Machine-learning estimates, not calculations

When hexagonal Hf$_5$Al$_3$N (0001) covered by hexagonal NbSi$_2$ (0001) is calculated with ML-estimated r2SCAN+rVV10, the W$_{sep}$ is 3.75 J/m2.

When cubic CoSi (110) covered by cubic PmPo (100) is calculated with ML-estimated r2SCAN+rVV10, the W$_{sep}$ is 1.69 J/m2.

When hexagonal AlN (11$\bar{2}$0) covered by α-SnWO$_4$ (010) is calculated with ML-estimated r2SCAN+rVV10, the W$_{sep}$ is 1.05 J/m2.

When pyrite-type CuS$_2$ (100) covered by hexagonal LiPd (10$\bar{1}$0) is calculated with ML-estimated r2SCAN+rVV10, the W$_{sep}$ is 1.91 J/m2.

When a Ba (110)/NiSi (011) (MnP type) stack is calculated with ML-estimated r2SCAN+rVV10 (remark: this method has passed no lab check, and failed one on pairs that react), the W$_{sep}$ is 2.28 J/m2.

We ran ML-estimated r2SCAN+rVV10 on cubic CaS (100) covered by hexagonal WN (10$\bar{1}$2) (remark: this method failed a lab check: work of separation) and found that its W$_{sep}$ is 1.37 J/m2.

When Fd-3m LiZn(110) on P-31m Ta2N(10-10) is calculated with ML-estimated r2SCAN+rVV10, the W$_{sep}$ is 2.8 J/m2.

We ran ML-estimated r2SCAN+rVV10 on rhombohedral NaYS$_2$ (0001) covered by B2 TiTc (111) (remark: this method failed a lab check: work of separation) and found that its W$_{sep}$ is 0.88 J/m2.